Machine-learning estimates, not calculations

Within estimated r²SCAN+rVV10, P-3m1 Ba5Nb4O15(0001)/P6_3/mmc K3P(10-10) is found to have an ideal work of separation of 0.98 J/m^2.